Estimated by a model fitted to DFT

According to ML-r2SCAN+rVV10, CaNb₂O₆(010)/Zn₂PN₃(100) has a work of separation of 1.58 J/m^2. According to ML-r2SCAN+rVV10, BeTe(111)B/SrMg₂Bi₂(0001) has a work of separation of 0.84 J/m^2. At the ML-r2SCAN+rVV10 level, TaRu(101)/TaB(010) shows a work of separation of 5.47 J/m^2. At the ML-r2SCAN+rVV10 level, the CaMoO₄(112)/NiAl(110) interface (remark: this method failed a lab check: a work of adhesion's change between two substrates) shows a work of separation of 0.65 J/m^2. At the ML-r2SCAN+rVV10 level, CoSn₂(110)/IrO₂(100) shows a work of separation of 2.43 J/m^2. According to ML-r2SCAN+rVV10, P4/mmm MnPd(110) on Fm-3m Rh(111) has a work of separation of 4.12 J/m^2. At the ML-r2SCAN+rVV10 level, Cu(110)/Mo₃B₂(201) shows a work of separation of 3.85 J/m^2. At the ML-r2SCAN+rVV10 level, Fm-3m TiN(100) on Pm-3n Mo3Ga(100) shows a work of separation of 2.72 J/m^2.